Estimated by a model fitted to DFT

W(110) on top of YVO₄(100) (zircon structure) by ML-r2SCAN+rVV10 (remark: this method failed a lab check: a work of adhesion's change between two substrates) => work of separation 1.4 J/m²
fcc Cu(110) on cubic Ti₂C(110) by ML-r2SCAN+rVV10 => work of separation 4.1 J/m²
I4/mcm Nb5Si3(101) on Pm-3m PdCu3(110) by ML-r2SCAN+rVV10 => work of separation 3.9 J/m²
CsCl-type SmRh(111) on tetragonal BaNb₇O₉(001) by ML-r2SCAN+rVV10 => work of separation 2.4 J/m²